Surrogate-model predictions

Formula; Functional; Remark; Work of separation [J/m²]
SrGa4(103) on top of SrWO4(101); ML-estimated r2SCAN+rVV10; this method failed a lab check: work of separation; 0.63
I4/mmm Gd2BiO2(001) on I4/mcm CuAl2(101); ML-estimated r2SCAN+rVV10; -; 2.01
YGe3(010) on top of Cu3TaSe4(100); ML-estimated r2SCAN+rVV10; this method failed a lab check: work of separation; 1.71
Pm-3m MgAu(100) on Fm-3m TiN(100); ML-estimated r2SCAN+rVV10; -; 1.38
Ti(10-10) on top of SrMg2N2(10-11); ML-estimated r2SCAN+rVV10; this method failed a lab check: work of separation; 2.39
Pbam Ru5Si3(010) on P4mm BaTiO3(100); ML-estimated r2SCAN+rVV10; this method failed a lab check: work of separation; 1.98
Pm-3m SrTl(110) on R-3m La2GeI2(0001); ML-estimated r2SCAN+rVV10; this method failed a lab check: work of separation; 0.49
YB12(110) on top of BeSe(110); ML-estimated r2SCAN+rVV10; this method failed a lab check: work of separation; 1.65
Pt3Ge(101) on top of tetragonal MoO2(101); ML-estimated r2SCAN+rVV10; -; 2.11
P63/mmc TaS2(0001) on Pm-3n W(110); ML-estimated r2SCAN+rVV10; -; 2.47
Gd2BiO2(001) on top of ZrSi(010); ML-estimated r2SCAN+rVV10; -; 2.24
P4/mmm MnIr(112) on Fm-3m Yb(100); ML-estimated r2SCAN+rVV10; -; 3.09
SrSn(010) on top of Zr3AlN(010); ML-estimated r2SCAN+rVV10; -; 1.71
CdTe(100) on top of HfPdSn(100); ML-estimated r2SCAN+rVV10; -; 1.85
V(100) on top of Hf3Ge(100); ML-estimated r2SCAN+rVV10; -; 3.97
V3Sb(100) on top of Ti5Te4(100); ML-estimated r2SCAN+rVV10; -; 1.53
Ta(110) on top of Mo2C(101); ML-estimated r2SCAN+rVV10; -; 4.97
Ba2In2O5(100) on top of BaZrO3(100); ML-estimated r2SCAN+rVV10; -; 1.92
Co(0001) in contact with anti-anatase-type Mo2N(100); ML-estimated r2SCAN+rVV10; this method has passed no lab check, and failed one on pairs that react; 3.74
AuZn(110) on top of TiSe(10-10); ML-estimated r2SCAN+rVV10; -; 1
Cr(110) on NiSi(210) (MnP structure); ML-estimated r2SCAN+rVV10; this method has passed no lab check, and failed one on pairs that react; 3.67
Ni(100) on top of RuAs2(101); ML-estimated r2SCAN+rVV10; this method failed a lab check: work of separation; 3.25
I-42d SiO2(110) on P-3m1 MgI2(0001); ML-estimated r2SCAN+rVV10; -; 0.22
InGaN2(100) [wurtzite (11-20)] on top of K2S(111); ML-estimated r2SCAN+rVV10; -; 0.57
Fm-3m Ag(110) on Fm-3m Pd(100); ML-estimated r2SCAN+rVV10; -; 3.14
GaP(110) on top of BiOCl(001); ML-estimated r2SCAN+rVV10; -; 0.18
P63/mmc Ti(0001) on Pnma TiB(001); ML-estimated r2SCAN+rVV10; -; 5.34
KLaS2(0001) on top of CaI2(0001); ML-estimated r2SCAN+rVV10; -; 0.17
Na(110) on top of SrTl(110); ML-estimated r2SCAN+rVV10; -; 0.81
NiBr2(0001) on top of KNO3(11-20); ML-estimated r2SCAN+rVV10; -; 0.22
Ag2F(01-11) on top of Ni5Ge3(110); ML-estimated r2SCAN+rVV10; -; 1.66
Nb3Si2(110) on top of In(110); ML-estimated r2SCAN+rVV10; -; 2.71